At the ML model of a dielectric-dependent hybrid + SOC level, the β-Al₀.₂₅Ga₁.₇₅O₃/β-Ga₂O₃ heterojunction, pseudomorphic on β-Al₁.₂₅In₀.₅Ga₀.₂₅O₃(010) (remark: this method failed a lab check) shows an electron barrier from the first layer into the second of -0.2 eV.
According to an ML model of the study of adsorption in HSE06 (starting from r2SCAN's structures), a (311)-oriented ordered HfSn₀.₂₅Ge₀.₇₅Te surface (space group P4̄2m, tetragonal) has an adsorption energy of O by HSE06 of -1.2 eV.
At the ML-r2SCAN+rVV10 level, RbY₃Hf₂O₉ (space group P2₁/m, monoclinic) shows a shear modulus of 65 GPa.
According to ML-r2SCAN+rVV10 with HSE06 band edges, the F4̄3m BeSe (110)/Pbcm PbO (100) heterojunction has a valence offset (film less substrate) of -0.8 eV.
At the ML-r²SCAN level, V_O (q = 0) in SrMgSiO₄ (space group P2₁, monoclinic) (O-rich) shows a formation energy of 6.0 eV.
At the ML-r2SCAN+rVV10 level, bilayer MnPS3 (remark: this method failed a lab check) shows a work of separation of 0.25 J/m².
According to ML-r²SCAN, a (100)-oriented HfSi₂ surface (space group Cmmm, orthorhombic) has a work function of 4.3 eV.
According to ML-r2SCAN+rVV10, Mg₂CdTe₃ (space group P3m1, trigonal) (remark: without LO-TO splitting) has a highest zone-center phonon of 271 cm-1.
At the ML-r2SCAN+U level, the (100) surface of YMnFeO5 (space group Pbam) (from the bulk band edges) shows an ionization potential of 5.6 eV.
At the ML model of the study of a defect (r2SCAN+rVV10, against HSE06's band edges) level, Oᵢ in Bi₄P₂Se₃ (space group P3̄m1, trigonal) (remark: further charges may be stable) shows a defect's formation energy in mid-gap, under the growth that favours it of 1.2 eV.
At the ML-r2SCAN with HSE06's shift level, amorphous AsSe (atomic ratio As:Se = 28:72) (remark: a learned potential made the glass; this method failed a lab check) shows a predicted Tauc gap of 1.5 eV.
At the ML-r2SCAN+rVV10 level, amorphous Hf–Ta–Nb–O (15.7 at.% Hf, 10.2 at.% Ta, 4.9 at.% Nb and 69.2 at.% O) (remark: a learned potential made the glass) shows a density of 8.0 g/cm³.
At the ML-r²SCAN level, ScPt₁₂Mn₃ (space group P4/mmm, tetragonal) shows a plasma frequency of 4.5 eV.
At the ML model of a learned potential level, amorphous GeSiSb (atomic ratio Ge:Si:Sb = 19:12:69) shows a density of 5.4 g/cm³.
According to ML-r²SCAN, a (110)-oriented SrTiSiO₅ surface (space group C2/c, monoclinic) (from the bulk band edges) has an ionization potential of 7.4 eV.
According to ML-r²SCAN, ErBi in contact with AlGaSb₂ (001) has an interface energy of 0.3 J/m².